Surrogate-model predictions for known or invented materials (not simulated directly):

compound & symmetry & functional & longitudinal sound speed [km/s] \\
\hline
Ca₁₀Lu₈HfRu₂ & P4/mmm & ML-r²SCAN & 3.21 \\